Learned estimates of DFT results for real and hypothetical materials

Task: estimate the ML-DFT-r2SCAN result for La4Zr8Ga6FeIr2Ru2 in Cm.
Answer: resistivity–mean free path product (ρλ) 30 ×10⁻¹⁶ Ω m²

Q: What does ML-DFT-r2SCAN give for Cu2GeSe3 in P31m?
A: The resistivity–mean free path product (ρλ) is 36 ×10⁻¹⁶ Ω m².

Task: estimate the ML-DFT-r2SCAN result for Fe2Ru3Rh3 in P-3m1.
Answer: resistivity–mean free path product (ρλ) 10 ×10⁻¹⁶ Ω m²

Q: What does ML-DFT-r2SCAN give for Ba3Zn2P4 in C2/m?
A: The resistivity–mean free path product (ρλ) is 243 ×10⁻¹⁶ Ω m².

Task: estimate the ML-DFT-r2SCAN result for Al4Si8PC10 in Cm.
Answer: resistivity–mean free path product (ρλ) 56 ×10⁻¹⁶ Ω m²

Task: estimate the ML-DFT-r2SCAN result for BaIr2Sc2 in I4/mmm.
Answer: resistivity–mean free path product (ρλ) 25 ×10⁻¹⁶ Ω m²

Task: estimate the ML-DFT-r2SCAN result for Sc4BiIn2Se in P2/m.
Answer: resistivity–mean free path product (ρλ) 24 ×10⁻¹⁶ Ω m²

Task: estimate the ML-DFT-r2SCAN result for Mg6Rh5Cu in Cmmm.
Answer: resistivity–mean free path product (ρλ) 12 ×10⁻¹⁶ Ω m²

Task: estimate the ML-DFT-r2SCAN result for W3Fe8Ir in R3m.
Answer: resistivity–mean free path product (ρλ) 14 ×10⁻¹⁶ Ω m²

Q: What does ML-DFT-r2SCAN give for CoCu6NiAg4Ge4 in P21/m?
A: The resistivity–mean free path product (ρλ) is 16 ×10⁻¹⁶ Ω m².

Task: estimate the ML-DFT-r2SCAN result for La2MoNiSn4 in Amm2.
Answer: resistivity–mean free path product (ρλ) 44 ×10⁻¹⁶ Ω m²

Task: estimate the ML-DFT-r2SCAN result for MgMn8ZnGa4NiMo in R-3m.
Answer: resistivity–mean free path product (ρλ) 23 ×10⁻¹⁶ Ω m²

Task: estimate the ML-DFT-r2SCAN result for V6Fe5Pt in Immm.
Answer: resistivity–mean free path product (ρλ) 10 ×10⁻¹⁶ Ω m²

Task: estimate the ML-DFT-r2SCAN result for MgCuAl4 in Cmcm.
Answer: resistivity–mean free path product (ρλ) 13 ×10⁻¹⁶ Ω m²

Q: What does ML-DFT-r2SCAN give for CoNi2Au6 in Fmmm?
A: The resistivity–mean free path product (ρλ) is 13 ×10⁻¹⁶ Ω m².

Q: What does ML-DFT-r2SCAN give for CrSnGeP4Ir in Pmn2_1?
A: The resistivity–mean free path product (ρλ) is 45 ×10⁻¹⁶ Ω m².

Task: estimate the ML-DFT-r2SCAN result for Ca2TiGa3 in Cm.
Answer: resistivity–mean free path product (ρλ) 34 ×10⁻¹⁶ Ω m²

Q: What does ML-DFT-r2SCAN give for In18RuRh3Au6 in P-6m2?
A: The resistivity–mean free path product (ρλ) is 19 ×10⁻¹⁶ Ω m².

Task: estimate the ML-r2SCAN+rVV10 result for La4AsIn2 in Cmcm.
Answer: resistivity–mean free path product (ρλ) 36 ×10⁻¹⁶ Ω m²

Task: estimate the ML-DFT-r2SCAN result for YNiCuSi2 in I-4m2.
Answer: resistivity–mean free path product (ρλ) 12 ×10⁻¹⁶ Ω m²

Task: estimate the ML-DFT-r2SCAN result for Ta8Te21Pt8Se3 in C2/m.
Answer: resistivity–mean free path product (ρλ) 58 ×10⁻¹⁶ Ω m²

Task: estimate the ML-DFT-r2SCAN result for Sc4CoNi2Zn in R-3m.
Answer: resistivity–mean free path product (ρλ) 16 ×10⁻¹⁶ Ω m²

Task: estimate the ML-DFT-r2SCAN result for Sr3Ir3Si8 in I4/mcm.
Answer: resistivity–mean free path product (ρλ) 29 ×10⁻¹⁶ Ω m²

Task: estimate the ML-DFT-r2SCAN result for Y2Pt6P in C2/m.
Answer: resistivity–mean free path product (ρλ) 19 ×10⁻¹⁶ Ω m²